compound & functional & remark & material density [g/cm³] \\
\hline
amorphous Zr₈₂Ti₁₈ & ML-r²SCAN & a learned potential made the glass & 6.25 \\
amorphous Al₂O₃-SrO-SiO₂ (29.7 mol% SrO and 14.1 mol% SiO₂, balance Al₂O₃) & ML-r2SCAN+rVV10 & a learned potential made the glass & 3.27 \\
amorphous Bi₂O₃-GeO₂-La₂O₃-HfO₂ (36.5 mol% GeO₂, 5.6 mol% La₂O₃ and 4.8 mol% HfO₂, balance Bi₂O₃) & ML-r2SCAN+rVV10 & a learned potential made the glass & 7.57 \\
amorphous Se₄₇S₄₅Li₈ & ML-r2SCAN+rVV10 & a learned potential made the glass & 3.25 \\